Rough figures, taken from calculations and perturbed at random

formula & symmetry & case & functional & remark & result \\
\hline
monoclinic HfO2 & P21/c & S on O's site next to interstitial F & approximate HSE06 & S_O–F_i can rearrange into a lower defect; F_i can rearrange into a lower defect & binding energy of the complex for n-type limit, EF = Ec (energy cost of separating the pair) 0.4 eV \\
3C-silicon carbide & - & N–vacancy defect pair (NC–VC) & approximate HSE06 & - & E(+2/+3) - E_VBM 1.24 eV \\
alpha-quartz silica & P3_221, no. 154 & N–Sn defect pair (NO–SnSi) & approximate HSE06 & - & binding energy of the complex for neutral defects (energy cost of separating the pair) 0.58 eV \\
monoclinic gallium oxide & - & Ca–Sn defect pair (CaGa–SnGa) & approximate HSE06 & - & binding energy of the complex for neutral defects (energy cost of separating the pair) 3.9 eV \\
wurtzite gallium nitride & - & In–vacancy defect pair (InGa–VGa) & approximate HSE06 & In_Ga–v_Ga can rearrange into a lower defect & binding energy of the complex for In_Ga^0 + V_Ga^-2 -> (In_Ga–V_Ga)^-2 (energy cost of separating the pair) 0.02 eV \\